Within ML-r²SCAN+rVV10 with HSE06 band edges, Sb(0001)/monolayer SnSe2 (remark: this method failed a lab check) is found to have a φ_Bn of 0.13 eV.